Please note that all values here are machine-learned estimates of the indicated method's results, not actual calculations or measurements. Some random noise has been added.

For reference, the surrogate HSE06 binding energy (positive if they attract) (between neutral defects) for the Ba-Al pair (Ba_{Si}–Al_{i}) in diamond cubic elemental silicon (Fd-3m, No. 227) is about 3.1 eV.
We consider the C-Pt pair (C_{Si}–Pt_{i}) in zinc-blende Si0.5Ge0.5 (an ordered alloy), for which the surrogate HSE06 binding energy of the complex (positive means attraction) for neutral defects is 0.4 eV.
The table lists the surrogate HSE06 overall cluster binding energy (all species neutral, positive when more stable than the fully separated parts) for a vacant site bordered by one Si and one B in substitutional positions in α-germanium as about 0.2 eV.
The surrogate HSE06 total binding energy for the P2B2V complex in diamond-cubic germanium (remark: all defects neutral) is about 3.0 eV.
Surrogate HSE06 binding energy (positive if they attract) (between neutral defects) for the Nᵢ-Mn_Si complex in zinc-blende Si₀.₅Ge₀.₅ (an ordered alloy): 1.6 eV.
The surrogate HSE06 data give the complex binding energy for neutral defects (> 0 is attractive) for a defect pair of substitutional molybdenum and substitutional arsenic in germanium (Ge) as 1.6 eV.
With exchange and correlation described by surrogate HSE06, the overall binding energy for the Be3InV complex in silicon (remark: all defects neutral) is 5.8 eV.
For Pt on Si's site next to interstitial Cr in zinc-blende SiGe (F-43m, an ordered alloy), the surrogate HSE06 pair binding energy (positive if bound) for neutral defects is about 1.74 eV.
For the vacancy-dopant cluster As4V in diamond-cubic Ge after capturing one fluorine atom in an interstitial position (remark: all defects neutral), the interstitial trapping energy at the surrogate HSE06 level of theory is 0.4 eV.
According to surrogate HSE06, the binding energy (positive if they attract) (between neutral defects) for a substitutional Mn impurity at the Si site adjacent to a Fe interstitial defect in zinc-blende Si0.5Ge0.5 (ordered mixed crystal) equals about 2.3 eV.
